Estimated by a model fitted to DFT

| Formula | Symmetry | System | Method | Remark | Result |
|---|---|---|---|---|---|
| β-Si3N4 | - | complex of Si-site P and interstitial C | ML-estimated hybrid DFT (HSE06) | shallow levels aren't counted | transition level below conduction band (+2/+1) 4.69 eV |
| theta-Al2O3 | C2/m, #12 | complex of Al-site Hf and interstitial Cl | ML-predicted hybrid DFT (HSE06) | shallow levels aren't counted | transition level above valence band (-1/-2) 6.13 eV |
| antiferrodistortive SrTiO3 | - | complex of Ti-site Al and O-site Cl | ML-predicted hybrid DFT (HSE06) | shallow levels aren't counted | transition level above valence band (+1/0) 0.39 eV |
| monoclinic ZrO2 | - | complex of O-site N and interstitial Cr | ML-predicted hybrid DFT (HSE06) | shallow levels aren't counted | transition level above valence band (+5/+2) 1.15 eV |